Surrogate-model predictions

ML-predicted r2SCAN+rVV10 gives TiO₂ (101) [P4₂/mnm]/orthorhombic PbO (100) a work of separation of 0.41 J/m².

ML-predicted r2SCAN+rVV10 gives Fd-3m LuIr2(110) on P4/mbm Hf3Ge2(110) a work of separation of 5.08 J/m².

ML-predicted r2SCAN+rVV10 gives cubic Mo₃Ga (100)/cubic PbSe (100) (remark: this method failed a lab check: work of separation) a work of separation of 2.02 J/m².

ML-predicted r2SCAN+rVV10 gives hexagonal Ni₃N (0001)/α-Ga (001) a work of separation of 3.55 J/m².